According to ML-r²SCAN with HSE06 band edges, Ag substituting for Zn in Zn3SeS2 (space group Cc) (in the growth that favours it most) (remark: further charges may be stable) has a formation energy for EF in the middle of the band gap of 0.31 eV.